# Values estimated by a neural network for known or invented materials (not first-principles results)

MgZn2BaO4(110) (Pmn2_1) by ML-r2SCAN → ionization potential 4.39 eV
bilayer VBr2 by ML-r2SCAN+rVV10 (remark: this method failed a lab check) → work of separation 0.205 J/m²
Na2Ca2Y2SO9 (P-42m) by ML-r2SCAN → electron effective mass 0.64 m_e
MgSnAsP(010) (Pna2_1) by an ML model of the study of adsorption in HSE06 (starting from r2SCAN's structures) → adsorption energy of HCOO by HSE06 -1.33 eV
Pnnm FeP2(010) on Pm-3m SrMnO3(111) by ML-r2SCAN+rVV10 (remark: this method failed a lab check) → work of separation 1.93 J/m²
tetragonal CaCrO4(100) covered by hexagonal AlN(0001)A by ML-r2SCAN+rVV10 with HSE06 band edges → valence offset (film less substrate) 1.24 eV
La3AlO6 (Cmc2_1), Co substitutional on Al by ML-HSE06 (remark: further charges may be stable) → transition level above valence band (+1/0) 0.87 eV
orthorhombic Mg2PN3(100) covered by orthorhombic Ca3Ti2O7(100) by ML-r2SCAN+rVV10 with HSE06 band edges → valence offset (film less substrate) -1.77 eV
MgIn2SiAs4 (I-42m), antisite Mg on the In sublattice by ML-HSE06 (remark: further charges may be stable) → transition level above valence band (0/-1) 0.03 eV
interface of GaPSb (Sb content 18.75%) with Al0.5625Ga0.4375As0.6875Sb0.3125 grown on GaAs(001) by ML-HSE06 + SOC (remark: this method failed a lab check) → hole barrier from the first layer into the second -0.21 eV
AuCl (I4_1/amd), S substitutional on Cl by ML-DD-RSH-CAM (remark: further charges may be stable) → transition level above valence band (0/-1) 1.66 eV
Y3CuAl3(010) (C2/m) by ML-r2SCAN → work function 3.63 eV
Sr3Ti5O12(110) (C2/c), from the bulk band edges by ML-HSE06 → ionization potential 3.39 eV
Cs4(CN)I3 (P-1), Sr on Cs's site by ML-DD-RSH-CAM (remark: further charges may be stable) → transition level above valence band (+1/0) 5.46 eV
Te-La-O glass (cation ratio Te:La = 62:38) by ML-r2SCAN+rVV10 (remark: a learned potential made the glass) → formation energy -2.08 eV/atom
rhombohedral Ge4As2Te7(0001) with a cubic Co2FeAl(110) overlayer by ML-r2SCAN+rVV10 with HSE06 band edges (remark: this method failed a lab check) → electron barrier 0.06 eV
LaSi on BeTe(001) by ML-r2SCAN → interface energy -0.69 J/m²
Ni6OF11 (I4/mmm) by ML-r2SCAN+U and HSE06 → static dielectric constant 5.54
IrSn/4H-SiC(000-1) interface by ML-r2SCAN → interface energy 1.14 J/m²
SiTiO2(001) (I4_1/amd) by ML-r2SCAN+rVV10 → work function 4.06 eV
amorphous Ti53As27Sr10Ta10 oxide by ML-r2SCAN (remark: a learned potential made the glass) → estimated gap with tail states 3.05 eV
Lu2(C2O4)(HPO3)2·4H2O(010) (P-1), from the bulk band edges by ML-HSE06 → ionization potential 8.28 eV
amorphous Si60K26H14 oxide by ML-r2SCAN+rVV10 (remark: a learned potential made the glass) → density 2.27 g/cm³
Rb4In2GePd2S5 (P-31m) by ML-r2SCAN → electronic permittivity by r2SCAN 6.23
ZnH2 (I-42d) by ML-r2SCAN → electronic permittivity by r2SCAN 3.71
KY2Mg3In3 (Amm2) by ML-r2SCAN → plasma frequency 2.56 eV
Ca2Au4Ga3Sn (P-4m2) by ML-r2SCAN → shear modulus 19.9 GPa
nickel-lanthanum-boron glass (48 at.% Ni, 11 at.% La and 41 at.% B) by ML-r2SCAN (remark: a learned potential made the glass) → formation energy -0.26 eV/atom
Be3In7Ga7P16 (P-1) by ML-r2SCAN → bulk modulus 78 GPa
Ni6CuGe(201) (P4/mmm) by ML-r2SCAN → work function 4.77 eV
interface of K0.5Ag0.5Nb0.75Sb0.25O3 with PbHf0.5Ti0.5O3 grown on SrTiO3(001) by an ML model of a dielectric-dependent hybrid + SOC (remark: this method failed a lab check) → electron barrier from the first layer into the second 1.05 eV
tetragonal CsN3(110) with a tetragonal Nb4O5(201) overlayer by ML-r2SCAN+rVV10 with HSE06 band edges (remark: this method failed a lab check) → electron barrier 2.30 eV